Surrogate-model predictions

Q: What does ML-HSE give for Sn on Sc's site next to interstitial Co in cubic Sc2O3 in Ia-3 (remark: shallow levels aren't counted)?
A: The transition level above valence band (+4/+3) is 0.84 eV.

Task: estimate the ML-estimated HSE result for Ca on Hf's site next to Re on Hf's site in monoclinic HfO2 in P21/c (remark: shallow levels aren't counted).
Answer: transition level above valence band (+1/0) 2.38 eV

Q: What does estimated HSE give for the complex formed by a tellurium-for-arsenic substitution and a vanadium interstitial in gallium monoarsenide (remark: shallow levels aren't counted)?
A: The transition level above valence band (+1/0) is 1.26 eV.

Task: estimate the surrogate HSE result for migration of the antimony interstitial in bulk 2H-tungsten(IV) sulfide (1- charge state).
Answer: migration barrier 0.97 eV